Output of a DFT surrogate:

We ran ML-r2SCAN with HSE06 band edges on fluorine on the oxygen site ($\mathrm{F_{O}}$) in BaTi$_{2}$O$_{5}$ (space group Pnma, no. 62) (in the growth limit that most favours this defect) (remark: further charges may be stable) and found that its midgap formation energy is -1.2 eV.
When hexagonal SrPd$_{5}$ (0001) on hexagonal BN (0001) is calculated with ML-r2SCAN+rVV10 (remark: this method failed a lab check), the work of separation is 0.6 J/m2.